Machine-learning estimates for known or invented materials (not simulated directly)

When Zr3Ti5Ni2N10 (Fmm2) is calculated with ML-r2SCAN meta-GGA, the first-moment Debye temperature is 705 K.
When Ca3CuAg2 (Pnma) is calculated with ML-r2SCAN meta-GGA, the tensile modulus is 42.1 GPa.